Estimated by a model fitted to DFT

Calculations on the Li-Nb pair (Li_i–Nb_Ga) in monoclinic Ga2O3 with ML-predicted DFT-HSE06 yield an E_bind for Nb_Ga^0 + Li_i^+1 ⇌ (Nb_Ga-Li_i)^+1 (> 0 is attractive) of 0.1 eV. Calculations on the Co-Mg pair (Co_i–Mg_Ga) in GaN with ML-DFT-HSE06 yield an E_bind for Mg_Ga^0 + Co_i^+2 ⇌ (Mg_Ga-Co_i)^+2 (> 0 is attractive) of 1.65 eV. With ML-DFT-HSE06, we obtain for the Sc-Sb pair (Sc_Si–Sb_Si) in 4H-SiC an E_bind for Sb_Si^+1 + Sc_Si^0 ⇌ (Sb_Si-Sc_Si)^+1 (> 0 is attractive) of 0.03 eV. With ML-estimated DFT-HSE06, we obtain for the Si-C pair (Si_B–C_N) in c-BN an E_bind for neutral pair from neutral constituents (> 0 is attractive) of 5.78 eV. With ML-predicted DFT-HSE06, we obtain for the Cl-As pair (Cl_Ge–As_Ge) in Ge an E_bind for neutral pair from neutral constituents (> 0 is attractive) of 1.36 eV. Calculations on the Cd-Cd pair (Cd_Zn–Cd_In) in InGaZnO4 (P2/m) (ordered alloy phase) with ML-predicted DFT-HSE06 yield an E_bind for Cd_In^0 + Cd_Zn^+1 ⇌ (Cd_In-Cd_Zn)^+1 (> 0 is attractive) of 0.19 eV. With ML-predicted DFT-HSE06, we obtain for the K-Ta pair (K_i–Ta_Zn) in ZnO an E_bind for neutral pair from neutral constituents (> 0 is attractive) of -0.41 eV. Calculations on C on O's site next to Na on Zr's site in ZrSiO4 (I41/amd) with ML-DFT-HSE06 yield an E_bind for C_O^0 + Na_Zr^-3 ⇌ (C_O-Na_Zr)^-3 (> 0 is attractive) of 0.15 eV. Calculations on As on Si's site next to interstitial K in alpha-quartz SiO2 (P3221) with ML-estimated DFT-HSE06 yield an E_bind for As_Si^-1 + K_i^-1 ⇌ (As_Si-K_i)^-2 (> 0 is attractive) of 0.68 eV. Calculations on the Na-Be pair (Na_Sn–Be_Sn) in rutile SnO2 with estimated DFT-HSE06 yield an E_bind for Be_Sn^+1 + Na_Sn^0 ⇌ (Be_Sn-Na_Sn)^+1 (> 0 is attractive) of 2.09 eV. With ML-DFT-HSE06, we obtain for the vacancy-Nb pair (V_Te–Nb_Cd) in CdTe an E_bind for Nb_Cd^0 + V_Te^0 ⇌ (Nb_Cd-V_Te)^0 (> 0 is attractive) of 0.39 eV. With ML-DFT-HSE06, we obtain for the Cu-Ba pair (Cu_Sc–Ba_Sc) in bixbyite Sc2O3 an E_bind for Ba_Sc^-1 + Cu_Sc^-2 ⇌ (Ba_Sc-Cu_Sc)^-3 (> 0 is attractive) of 0.04 eV. Calculations on Zr on Sn's site next to interstitial Cu in alpha-SnO (P4/nmm) with ML-estimated DFT-HSE06 yield an E_bind for EF at midgap (> 0 is attractive) of 0.15 eV. With ML-DFT-HSE06, we obtain for the K-Ca pair (K_Hf–Ca_Hf) in monoclinic HfO2 (P2_1/c) an E_bind for Ca_Hf^-2 + K_Hf^-3 ⇌ (Ca_Hf-K_Hf)^-5 (> 0 is attractive) of -1 eV. With estimated DFT-HSE06, we obtain for the N-Cl pair (N_O–Cl_O) in cuprite (Cu2O) an E_bind for EF at midgap (> 0 is attractive) of 0.49 eV. With ML-predicted DFT-HSE06, we obtain for B on In's site next to interstitial P in zinc-blende InP (F-43m) an E_bind for B_In^0 + P_i^-1 ⇌ (B_In-P_i)^-1 (> 0 is attractive) of 1 eV.